Calculated results with some random noise added

[approximate HSE06] monoclinic HfO2 (P21/c), Ba on Hf's site next to Ba on Hf's site (remark: a lower state of Ba_Hf–Ba_Hf(+1) may be missing): transition level above valence band (+1/0) = 0.96 eV
[approximate HSE06] c-boron nitride, complex formed by S on the N site and Si on the B site (SN–SiB): binding energy (positive if they attract) (between neutral defects) = 0.7 eV
[approximate r²SCAN] zirconium orthosilicate (I4_1/amd), Cl_i migration, zircon-type, q=-1 (remark: In r2SCAN a form with the displaced host atom further from the guest, or the host further rearranged, lies up to 0.5 eV below the lowest compact form): migration barrier (along [0 0 1]) = 0.11 eV
[approximate HSE06] bixbyite In2O3 (Ia-3), F on O's site next to a vacancy of O: binding energy (positive if they attract) (F_O(+1) + v_O(+1) + e⁻ → F_O–v_O(+1)) = 0.08 eV
[approximate HSE06] gallium(III) arsenide, complex formed by B on the Ga site and Se on the As site (BGa–SeAs) (remark: at or just beyond a band edge in HSE06): transition level above valence band (+1/0) = 1.6 eV
[approximate HSE06] germanium, complex formed by substitutional Al and substitutional Ga (AlGe–GaGe) (remark: Al_Ge–Ga_Ge(-1) may not be converged): transition level above valence band (-1/-2) = 0.41 eV
[approximate HSE06] indium gallium zinc oxide (P2/m), complex formed by Ga on the Zn site and Si on the Ga site (GaZn–SiGa), modeled as an ordered alloy: binding energy (positive if they attract) (Fermi level at mid-gap) = -0.33 eV
[approximate HSE06] 4H-SiC (P63mc), P on Si's site next to interstitial C: binding energy (positive if they attract) (between neutral defects) = 1.63 eV
[approximate HSE06] HfZrO4 (Pc), F on O's site next to W on Hf's site, an ordered alloy: binding energy (positive if they attract) (between neutral defects) = 0.55 eV
[approximate r²SCAN] stannic oxide (P4_2/mnm), Hf_i migration, rutile, q=+4: migration barrier (along [0 0 1]) = 1.3 eV
[approximate HSE06] C (Fd-3m), B on C's site next to Si on C's site: binding energy (positive if they attract) (B_C(-1) + Si_C(0) → B_C–Si_C(-1)) = -0.62 eV
[approximate HSE06] wurtzite AlN (P63mc), Y on Al's site next to a vacancy of N: binding energy (positive if they attract) (Y_Al(0) + v_N(+1) → Y_Al–v_N(+1)) = 0.51 eV